# Output of a DFT surrogate for known or invented materials

Formula; Symmetry; Method; γ_surf [J/m2]
hexagonal MnSc2Si2 (10-10); P-6; ML-r²SCAN; 1.73
α-CaO8P2Zn2 (100); -; ML-r²SCAN; 0.56
monoclinic Al2C3N6 (010); C2/m; ML-r²SCAN; 0.50
trigonal Cu3Ni6Si12Zr4 (11-20); P3m1; ML-r²SCAN; 1.69
tetragonal Nb2OS2 (001); I4/mmm; ML-r2SCAN+rVV10; 0.26
cubic AuCu4Nd (100); F-43m; ML-r²SCAN; 1.38
orthorhombic perovskite O3SrZr (110); Pnma; ML-r²SCAN; 1.31
orthorhombic B11Co8 (100); Imm2; ML-r²SCAN; 2.20
monoclinic Ga4O8Ti (001); C2/m; ML-r²SCAN; 1.07
tetragonal Mg4Sr3 (107); I4/mmm; ML-r²SCAN; 0.55
tetragonal AsPbPd5 (111); P4/mmm; ML-r²SCAN; 1.08
orthorhombic AlGdGeOSc (010); Pmn2_1; ML-r2SCAN+rVV10; 1.28